crystal & space group & theory & E$_{vac}$ − E$_{VBM}$ [eV] \\
\hline
CaMgB$_{2}$O$_{5}$ (100) surface & No. 14 & ML-DFT (r2SCAN) & 6.29 \\